A fitted model's guesses for real and hypothetical materials (not calculations)

We ran ML-r2SCAN on NbSb$_2$Pb$_7$XeF$_{27}$ (#44) and found that its mean electron mass is 13 m_e. We ran ML-r2SCAN+U on BaYCrTiO$_6$ (#216) and found that its mean electron mass is 1.0 m_e. We ran ML-r2SCAN+rVV10 on AlIn$_2$P$_2$N (#2) and found that its mean electron mass is 0.18 m_e. We ran ML-r2SCAN on K$_2$Cr$_2$ReHg$_2$F$_{16}$ (#10) and found that its mean electron mass is 2.4 m_e. We ran ML-r2SCAN on FrTl$_2$BeF$_5$ (#71) and found that its mean electron mass is 0.7 m_e. When Na2HfBr6 (R-3) is calculated with ML-r2SCAN+rVV10, the mean electron mass is 3 m_e. When Pr$_2$O$_3$ (#164) is calculated with ML-r2SCAN, the mean electron mass is 0.9 m_e. We ran ML-r2SCAN on SrCaSn$_2$O$_6$ (#31) and found that its mean electron mass is 0.4 m_e. We ran ML-HSE06 with spin-orbit coupling where it matters, over all directions on Y$_2$Zn$_4$Cu$_2$Ag$_2$Te$_8$S (#2) and found that its mean electron mass is 0.5 m_e. When Sr$_6$CaRu$_2$O$_{12}$ (#12) is calculated with ML-r2SCAN, the mean electron mass is 5 m_e. When Li2BeV2Si3Se10 (P-1) is calculated with ML-r2SCAN+rVV10, the mean electron mass is 6 m_e. When C12O8S4 (R-3) is calculated with ML-r2SCAN+rVV10, the mean electron mass is 4 m_e. We ran ML-r2SCAN+rVV10 on Ca3Pb4S7 (Cmc21) and found that its mean electron mass is 0.4 m_e. We ran ML-r2SCAN+rVV10 on RbHgBrCl$_2$ (#63) and found that its mean electron mass is 0.5 m_e. We ran ML-r2SCAN on BaSrYInO$_6$ (#16) and found that its mean electron mass is 1.2 m_e. We ran ML-r2SCAN+rVV10 on TlAuCl2 (R-3m) and found that its mean electron mass is 0.6 m_e. We ran ML-r2SCAN+rVV10 on RbPb$_2$PuCl$_8$ (#10) and found that its mean electron mass is 25 m_e. When Li$_2$NiMn$_2$AlO$_8$ (#4) is calculated with ML-r2SCAN+U, the mean electron mass is 3 m_e. We ran ML-HSE06 with spin-orbit coupling where it matters on YNbF6 (P42/mcm) (carriers: electrons) and found that its mean electron mass is 4 m_e. When ZnTl2Se4 (I-42m) is calculated with ML-r2SCAN+rVV10, the mean electron mass is 0.10 m_e. We ran ML-r2SCAN on AuSiF6 (P-1) and found that its mean electron mass is 28 m_e. When CoSe$_6$F$_2$ (#2) is calculated with ML-r2SCAN+rVV10, the mean electron mass is 1.4 m_e. When Sr$_2$SnTe$_3$ (#71) is calculated with ML-r2SCAN+rVV10, the mean electron mass is 0.21 m_e. When C$_6$H$_4$O$_2$LiB$_2$ (#14) is calculated with ML-r2SCAN+rVV10, the mean electron mass is 4 m_e. When Sc$_2$Si$_2$S$_7$ (#14) is calculated with ML-r2SCAN, the mean electron mass is 1.6 m_e. When SrZnPdF$_6$ (#149) is calculated with ML-r2SCAN, the mean electron mass is 36 m_e. We ran ML-r2SCAN on Sr$_2$NpO$_2$(SO$_4$)$_2$ (#12) and found that its mean electron mass is 10 m_e. When Li$_2$FeSiS$_4$ (#31) is calculated with ML-r2SCAN, the mean electron mass is 12 m_e. We ran ML-r2SCAN+rVV10 on LaSeCl (#62) and found that its mean electron mass is 0.7 m_e. When NiMn(PO4)2 (P21/m) is calculated with ML-r2SCAN+U, the mean electron mass is 2.7 m_e. When KYGe$_2$O$_6$ (#15) is calculated with ML-r2SCAN, the mean electron mass is 0.5 m_e. We ran ML-r2SCAN+U on Na$_3$Mn$_2$Cr$_5$SnO$_{16}$ (#15) and found that its mean electron mass is 8 m_e.